# Surrogate-model predictions for known or invented materials

an ML model of a dielectric-dependent hybrid + spin-orbit coupling gives the junction between NaSbO3 and LaAl0.75Lu0.25O3, pseudomorphic on NdGaO3(001) (remark: this method failed a lab check) an E_c(second layer) - E_c(first layer) of 3.4 eV.

an ML model of a dielectric-dependent hybrid + spin-orbit coupling predicts that the junction between KNbO3 and La0.5Y0.5InO3, pseudomorphic on BiYO3(001) (remark: this method failed a lab check) has an E_c(second layer) - E_c(first layer) of 1.7 eV.

an ML model of a dielectric-dependent hybrid + spin-orbit coupling predicts that the junction between BiAl0.75Ga0.25O3 and LaGaO3, pseudomorphic on Na0.5Ag0.5SbO3(001) (remark: this method failed a lab check) has an E_c(second layer) - E_c(first layer) of 1.9 eV.

an ML model of a dielectric-dependent hybrid + spin-orbit coupling gives the junction between PbHfO3 and Ba0.5Pb0.5Hf0.75Ge0.25O3, pseudomorphic on Ba0.5Sr0.5Hf0.75Sn0.25O3(001) (remark: this method failed a lab check) an E_c(second layer) - E_c(first layer) of 0.7 eV.

an ML model of a dielectric-dependent hybrid + spin-orbit coupling predicts that the junction between PbZrO3 and Ba0.5Sr0.5TiO3, pseudomorphic on LaScO3(001) (remark: this method failed a lab check) has an E_c(second layer) - E_c(first layer) of -0.7 eV.

an ML model of a dielectric-dependent hybrid + spin-orbit coupling gives β-Ga2O3/β-Al0.5In0.5GaO3 on β-Al0.5Ga1.5O3(010) (remark: this method failed a lab check) an E_c(second layer) - E_c(first layer) of -0.2 eV.

an ML model of a dielectric-dependent hybrid + spin-orbit coupling predicts that LaGa0.25Y0.75O3/SrTiO3 on LaScO3(001) (remark: this method failed a lab check) has an E_c(second layer) - E_c(first layer) of -2.8 eV.

an ML model of a dielectric-dependent hybrid + spin-orbit coupling gives Ba0.5Pb0.5Hf0.75Ti0.25O3/NaSbO3 on PbSn0.75Ti0.25O3(001) (remark: this method failed a lab check) an E_c(second layer) - E_c(first layer) of -2.2 eV.

an ML model of a dielectric-dependent hybrid + spin-orbit coupling gives the junction between PbSnO3 and KNbO3, pseudomorphic on PrScO3(001) (remark: this method failed a lab check) an E_c(second layer) - E_c(first layer) of -0.6 eV.

an ML model of a dielectric-dependent hybrid + spin-orbit coupling gives the junction between PbHfO3 and KNbO3, pseudomorphic on BaSnO3(001) (remark: this method failed a lab check) an E_c(second layer) - E_c(first layer) of -1.2 eV.

an ML model of a dielectric-dependent hybrid + spin-orbit coupling gives the junction between SrSn0.5Ge0.5O3 and KTa0.25Nb0.75O3, pseudomorphic on CaSnO3(001) (remark: this method failed a lab check) an E_c(second layer) - E_c(first layer) of -0.3 eV.

an ML model of a dielectric-dependent hybrid + spin-orbit coupling gives KSbO3/Ba0.5Ca0.5TiO3 on NaTaO3(001) (remark: this method failed a lab check) an E_c(second layer) - E_c(first layer) of 2.5 eV.

an ML model of a dielectric-dependent hybrid + spin-orbit coupling predicts that the junction between SrHfO3 and PbZr0.5Hf0.5O3, pseudomorphic on SrHfO3(001) (remark: this method failed a lab check) has an E_c(second layer) - E_c(first layer) of -1.8 eV.

an ML model of a dielectric-dependent hybrid + spin-orbit coupling predicts that the junction between KNb0.25Sb0.75O3 and CaZrO3, pseudomorphic on BaZrO3(001) (remark: this method failed a lab check) has an E_c(second layer) - E_c(first layer) of 3.4 eV.

an ML model of a dielectric-dependent hybrid + spin-orbit coupling gives the junction between β-Al0.25In0.5Ga1.25O3 and β-(Al0.125Ga0.875)2O3, pseudomorphic on β-Al1.25In0.25Ga0.5O3(010) (remark: this method failed a lab check) an E_c(second layer) - E_c(first layer) of 0.6 eV.

an ML model of a dielectric-dependent hybrid + spin-orbit coupling gives SrSnO3/PbHfO3 on Ba0.5Pb0.5Hf0.75Ge0.25O3(001) (remark: this method failed a lab check) an E_c(second layer) - E_c(first layer) of 0.7 eV.